Estimates, from a fitted model

ML-estimated ion-clamped dielectric constant
Cl8 I3 Sc1 Se2 = 4.26
Ga0.31In0.69P (No. 216) = 9.3
Fe1 P3 = 18.4
FePO = 14.5
S8 Sn1 V4 = 12.7
Li1 N3 Ti2 = 10.7
Y3MnInS7 = 6.5
Er2 Fe4 O15 S2 = 3.81
FePH3.85Li0.15O6 (No. 61) = 2.98
Ge3 P4 S16 Sr2 = 5.1
Ga2 Mg2 S3 Te2 = 6.2
Cu10 Hg3 Se9 Sn5 Te9 = 12.5
Ge0.1B0.9 = 8.4
Mn0.5Zn0.5F2 (No. 136) = 2.14
Ag5 Rb1 Te3 (No. 136) = 9.5
Ga1 Rb1 Se2 = 4.47